amorphous tantalum magnesium oxide (Mg/(Ta+Mg) = 0.11) by ML-r²SCAN with HSE06's shift (remark: a learned potential made the glass; this method failed a lab check) → predicted E_Tauc 4.68 eV
amorphous tantalum niobium tungsten oxide (Nb/(Ta+Nb+W) = 0.4, W/(Ta+Nb+W) = 0.03) by ML-r²SCAN (remark: a learned potential made the glass) → ε(0) 20.6
Y15Sc5Si4S20 in P-3m1 by ML-PBEsol + SOC → room-temperature resistivity 32.9 uOhm cm
Ag2Ti4O9 in C2/m, interstitial H atom by ML-DD-RSH-CAM (remark: further charges may be stable) → (0/+) CTL above the VBM 2.88 eV